Formula; Symmetry; Functional; Re(ε) at 633 nm
Mg₂Cu₅Al; Amm2, No. 38; ML-r2SCAN meta-GGA; -12.6
BaMn₃Ag₂; C2/m, No. 12; ML-r2SCAN meta-GGA; -4.3
MgWFe4; F-43m; ML-r2SCAN meta-GGA; 2.1
La₆Er₃Si₂Ni₇Ag₃; P-6, No. 174; ML-r2SCAN meta-GGA; -1.5
BaEu₂AsCl₃; P4/mmm, No. 123; ML-r²SCAN+rVV10; 5.2
MnNi₄Rh; F-43m, No. 216; ML-r2SCAN meta-GGA; -8.3
La₂YP₃; P-3m1, No. 164; ML-r²SCAN+rVV10; 8.0
Au₃Ni₄Zn₄; I-43m, No. 217; ML-r2SCAN meta-GGA; -8.2
TaAlB; P4₂/mcm, No. 132; ML-r2SCAN meta-GGA; 10.7
LaPt2Zn3; P3112; ML-r2SCAN meta-GGA; -6.0
Ca₄AgBi₃; Pmm2, No. 25; ML-r2SCAN meta-GGA; 10.9
MnHf₅; P-62m, No. 189; ML-r2SCAN meta-GGA; 2.5
La2Mg; P4/mmm; ML-r2SCAN meta-GGA; -10.4
Sr₆MgLa; I4/mmm, No. 139; ML-r2SCAN meta-GGA; -7.6
SrAlGe3; I4mm; ML-r2SCAN meta-GGA; 6.9
BaIrB; Cmce, No. 64; ML-r2SCAN meta-GGA; 4.3
Ba₈MgGe₂Pt₂Au₂; Immm, No. 71; ML-r2SCAN meta-GGA; -0.5
SrCu₂Zn; Pmmn, No. 59; ML-r2SCAN meta-GGA; -12.0
Sc₄PdGa₂Al; R-3m, No. 166; ML-r2SCAN meta-GGA; 1.5
V₄Al₃; I4/mmm, No. 139; ML-r2SCAN meta-GGA; 8.4
BaCa2MgCu4NiAs6; Fm-3m; ML-r2SCAN meta-GGA; 1.6
LaY₂Co₉; R-3m, No. 166; ML-r2SCAN meta-GGA; -3.6
SrCoIrRh; R3m, No. 160; ML-r2SCAN meta-GGA; 1.9
Y6GaSnPS3; Cm; ML-r²SCAN+rVV10; 2.8